{"formula": "Ge4Te3S", "sg": "P63mc", "xc": "ML-r²SCAN+rVV10", "bulk modulus [GPa]": 30.5}
{"formula": "Mg2Zn4Cu2Si2Te9S3", "sg": "C2", "xc": "ML-r²SCAN+rVV10", "bulk modulus [GPa]": 47.2}
{"formula": "Sc2Cu2SnGePd2", "sg": "No. 147", "xc": "ML-r2SCAN meta-GGA", "bulk modulus [GPa]": 123}
{"formula": "LaAgTl2", "sg": "No. 139", "xc": "ML-r2SCAN meta-GGA", "bulk modulus [GPa]": 55}
{"formula": "Zn2TiO4", "sg": "I41/amd", "xc": "ML-r²SCAN+U", "bulk modulus [GPa]": 158}
{"formula": "Ti2Cu2Ni2Te3Se3", "sg": "No. 1", "xc": "ML-r²SCAN+rVV10", "bulk modulus [GPa]": 59}
{"formula": "YMg3AsP2", "sg": "P-3m1", "xc": "ML-r²SCAN+rVV10", "bulk modulus [GPa]": 69}
{"formula": "AsSb3(PO4)6", "sg": "No. 146", "xc": "ML-r²SCAN+U", "bulk modulus [GPa]": 69}